compound, space group, system, theory, remark, result
LaNi4In, Cmmm, -, ML-DFT-r2SCAN, -, Drude plasma energy ħΩ_p 3.6 eV
NiScSe, F-43m, -, ML-DFT-HSE06, -, estimated VBM–CBM gap 0.0 eV
Eu4OCl6, P6_3mc, "diffusion of interstitial europium, ion charge: 2, path: the easiest", ML-r²SCAN+rVV10 on a learned potential's paths, -, migration energy 1.9 eV
TlCrWO6 (thallium chromium tungsten oxide), P312, point defect C_O, ML-r²SCAN with HSE06 band edges, further charges may be stable, E(0/+) - E_VBM 1.6 eV